# Neural-network predictions for possibly hypothetical materials (not simulated directly)

Q: What does ML-r²SCAN give for the (112) surface of CoRh6Al [P4/mmm]?
A: The r2SCAN-calculated sulfur adsorption energy ΔE_S is -2.20 eV.

Q: What does ML-RPBE give for Ir1 Pd2 Sc1(011) [#11]?
A: The ΔE$_{ads}$(CH$_{3}$) at the RPBE level is 0.52 eV.

Task: estimate the ML model of the study of adsorption in HSE06 (starting from r²SCAN's structures) result for the (110) surface of La2Ni4GaGe3 [P4mm].
Answer: ΔE$_{ads}$(CO) at the HSE06 level -1.73 eV

Task: estimate the ML model of the study of adsorption in HSE06 (starting from r²SCAN's structures) result for Cu1 Ru1 Si1(210) [#62].
Answer: ΔE$_{ads}$(CO) at the HSE06 level -1.98 eV

Q: What does an ML model of the study of adsorption in HSE06+D4 (starting from r²SCAN+rVV10's structures) give for In1 Pd6 Si1 Sr2(31$\bar{1}$) [#12]?
A: The O adsorption energy (HSE06+D4) is -0.28 eV.

Q: What does ML-RPBE give for Te4 Ti3(11$\bar{2}$0) [#148]?
A: The DFT-RPBE adsorption energy E$_{ads}$ of O is -2.12 eV.

Q: What does ML-RPBE give for the (001) surface of HfNi15Cu14H16 [P4]?
A: The DFT-RPBE adsorption energy E$_{ads}$ of C is 2.61 eV.

Q: What does an ML model of the study of adsorption in HSE06 (starting from r²SCAN's structures) give for Ag3 Au4 Ca4 In2 Ni1(001) [#99]?
A: The ΔE$_{ads}$(CO) at the HSE06 level is -0.50 eV.

Q: What does ML-r²SCAN give for Ag6 Be1 Cd2 Th6(211) [#69]?
A: The r2SCAN-calculated hydrogen adsorption energy ΔE_H is -0.90 eV.

Task: estimate the ML model of the study of adsorption in HSE06 (starting from r²SCAN's structures) result for the (100) surface of Ra2EuMoO6 [Fm-3m].
Answer: E$_{ads}$(F) from HSE06 -1.91 eV

Task: estimate the ML-RPBE result for Pd1 Ta1 Ti1(001) [#129].
Answer: ΔE$_{ads}$(CO) at the RPBE level -1.82 eV

Task: estimate the ML-RPBE result for the (100) surface of Sc6SnSe5 [C2/m].
Answer: DFT-RPBE adsorption energy E$_{ads}$ of S -1.25 eV

Task: estimate the ML-RPBE result for C4 Ir1 Ti6(131) [#63].
Answer: DFT-RPBE adsorption energy E$_{ads}$ of O -2.47 eV

Task: estimate the ML-r²SCAN result for Ga1 O3 Sn1(210) [#62].
Answer: NH$_{3}$ adsorption energy using the regularized-restored SCAN (r²SCAN) functional -1.16 eV

Q: What does ML-RPBE give for O3 Sr1 Ti1(010) [#38]?
A: The DFT-RPBE adsorption energy E$_{ads}$ of N is 2.29 eV.

Task: estimate the ML-RPBE result for the (114) surface of CaNi4SbP2 [P4/mmm].
Answer: DFT-RPBE adsorption energy E$_{ads}$ of H -0.09 eV

Task: estimate the ML model of the study of adsorption in HSE06 (starting from r²SCAN's structures) result for the (10-14) surface of HfPd7In2 [R3].
Answer: ΔE$_{ads}$(CO) at the HSE06 level -1.54 eV

Task: estimate the ML-RPBE result for Ga1 Te8 Ti4(111) [#216].
Answer: DFT-RPBE adsorption energy E$_{ads}$ of N -0.21 eV

Q: What does ML-r²SCAN give for Bi2 Na1(20$\bar{1}$) [#12]?
A: The r2SCAN-calculated sulfur adsorption energy ΔE_S is -0.50 eV.

Q: What does ML-RPBE give for Cs1 Cu6 Pd9 S2(11$\bar{2}$0) [#189]?
A: The DFT-RPBE adsorption energy E$_{ads}$ of H is -0.38 eV.

Q: What does ML-RPBE give for the (11-21) surface of Ni2Ge [P-62m]?
A: The DFT-RPBE adsorption energy E$_{ads}$ of H is -0.53 eV.

Task: estimate the ML-RPBE result for the (2-10) surface of Te2Pd13 [P-1].
Answer: DFT-RPBE adsorption energy E$_{ads}$ of N 0.88 eV

Task: estimate the ML-RPBE result for C3 Li6 N6 Na18 Sb2 V1(001) [#38].
Answer: ΔE$_{ads}$(CO) at the RPBE level -0.31 eV

Task: estimate the ML-RPBE result for Ge2 Mg1 Se6 Sn2 Zn1(0001) [#160].
Answer: DFT-RPBE adsorption energy E$_{ads}$ of N 2.04 eV

Q: What does an ML model of the study of adsorption in HSE06 (starting from r²SCAN's structures) give for B1 Mn2 Pt6(111) [#225]?
A: The E$_{ads}$(H) from HSE06 is -0.65 eV.

Q: What does an ML model of the study of adsorption in HSE06+D4 (starting from r²SCAN's structures) give for B2 O4 Sr1(0001) [#166]?
A: The F adsorption energy (HSE06+D4) is 2.39 eV.

Task: estimate the ML-RPBE result for the (20-21) surface of V3Ga [P63/mmc].
Answer: ΔE$_{ads}$(OH) at the RPBE level -1.72 eV

Task: estimate the ML-RPBE result for the (001) surface of Sc2Nb4Sn3C3 [Cmcm].
Answer: DFT-RPBE adsorption energy E$_{ads}$ of H -0.32 eV

Q: What does ML-r²SCAN give for Ga2 Hf1 Ni3(0001) [#194]?
A: The H$_{2}$O adsorption energy using the regularized-restored SCAN (r²SCAN) functional is -0.78 eV.

Task: estimate the ML model of the study of adsorption in HSE06 (starting from r²SCAN's structures) result for Al3 Eu1(10$\bar{1}$0) [#194].
Answer: ΔE$_{ads}$(CO) at the HSE06 level -0.85 eV

Q: What does ML-RPBE give for Bi2 Th1(001) [#62]?
A: The ΔE$_{ads}$(OH) at the RPBE level is -1.23 eV.

Q: What does an ML model of the study of adsorption in HSE06 (starting from r²SCAN's structures) give for H1 N2 Ta6(0001) [#162]?
A: The ΔE$_{ads}$(CO) at the HSE06 level is -2.78 eV.